| formula | symmetry | method | electron band mass [mₑ] |
|---|---|---|---|
| La2ICl5 | Cm | ML-r2SCAN+rVV10 | 21.9 |